A fitted model's guesses for real and hypothetical materials (not simulated directly):

Q: What does ML-r²SCAN+rVV10 with HSE06 band edges give for Cu₃Au(111) on β-gallia-structured Ga₂O₃(100)?
A: The electron injection barrier is 0.70 eV.

Q: What does ML-r²SCAN+rVV10 with HSE06 band edges give for Rh(111) on MgTiO3(10−14) (ilmenite structure)?
A: The electron injection barrier is 1.54 eV.

Q: What does ML-r²SCAN+rVV10 with HSE06 band edges give for Ba(110) on NaCl(110) (rock salt structure)?
A: The electron injection barrier is 0.83 eV.

Task: estimate the ML-r²SCAN+rVV10 with HSE06 band edges result for Pd(001) on BaWO₄(101).
Answer: electron injection barrier 3.00 eV

Task: estimate the ML-r²SCAN+rVV10 with HSE06 band edges result for Cd(0001) on HfO2(111) (baddeleyite structure).
Answer: electron injection barrier 1.39 eV

Task: estimate the ML-r²SCAN+rVV10 with HSE06 band edges result for CuPd(110) on C(111) (diamond structure).
Answer: electron injection barrier 3.86 eV

Task: estimate the ML-r²SCAN+rVV10 with HSE06 band edges result for Pb(001) on CaF₂(111).
Answer: electron injection barrier 3.69 eV

Task: estimate the ML-r²SCAN+rVV10 with HSE06 band edges result for Pd(001) on KBr(001).
Answer: electron injection barrier 2.27 eV